Provenance: each value below was estimated by a machine-learned model emulating the named method, and none was calculated or measured. Some random noise has been added.

For an interface holding 1.1e15 oxygen atoms per square centimetre between Os(0001) and rhenium diboride-structured ReB2(11-20) (remark: this method has passed no lab check, and failed one on pairs that react), the relaxed separation work expected from ML-estimated r2SCAN+rVV10 is 2.1 J m-2.
Our ML-estimated DFT (r2SCAN) estimate of the work of adhesion (energy per area to part the interface into relaxed surfaces, leaving the impurity where the energy is lower) for the Ag(001)/rock salt-structured SrO(001) interface with a sheet density of 1.1e15 boron atoms per cm² (remark: not checked against measurements) is 1.1 J m-2.
For the relaxed film-substrate work of separation for a film of W(110) on CrB-structured NbB(010) with 10.8 hydrogen atoms per square nanometre at the interface (remark: this method has passed no lab check, and failed one on pairs that react), the ML-estimated r2SCAN+rVV10 value is 4.09 J m-2.
If you need the impurity-modified work of separation for Mo(110) deposited over fluorine at a coverage of 0.36 ML on HfO2(100) (polar orthorhombic hafnia type) (remark: not checked against measurements), ML-estimated DFT (r2SCAN) gives about 1.6 J m-2.
